Surrogate-model predictions

## Ca(110) on LaPd3(100)
ML-predicted r2SCAN+rVV10 results
interface separation energy: 3.04 J m-2

## YAg(110) on Li(110)
ML-predicted r2SCAN+rVV10 results
interface separation energy: 1.44 J m-2

## ZrSi(001) on Sr2GeSe4(010)
ML-predicted r2SCAN+rVV10 results
remark: this method failed a lab check: work of separation
interface separation energy: 0.92 J m-2

## Mo2B(211) on Zn2V2O7(110)
ML-predicted r2SCAN+rVV10 results
remark: this method failed a lab check: work of separation
interface separation energy: 2.05 J m-2

## cubic La(100) on Ba2TiO4(001)
ML-predicted r2SCAN+rVV10 results
remark: this method failed a lab check: work of separation
interface separation energy: 1.09 J m-2

## P-43m Cu3TaS4(110) on Pnma CaTiO3(100)
ML-predicted r2SCAN+rVV10 results
interface separation energy: 0.89 J m-2

## MgO(100) on CaP(10-10)
ML-predicted r2SCAN+rVV10 results
interface separation energy: 0.84 J m-2

## Sr2NBr(10-14) on BaCu2Se2(001)
ML-predicted r2SCAN+rVV10 results
interface separation energy: 1.27 J m-2

## Li2CeP2(0001) on KAuO2(001)
ML-predicted r2SCAN+rVV10 results
interface separation energy: 0.21 J m-2

## Nb2C(100) on Na(100)
ML-predicted r2SCAN+rVV10 results
interface separation energy: 1.24 J m-2

## LuMg(111) on HfB12(111)
ML-predicted r2SCAN+rVV10 results
interface separation energy: 4.74 J m-2

## Fe(110) on TaNi3(010)
ML-predicted r2SCAN+rVV10 results
interface separation energy: 4.56 J m-2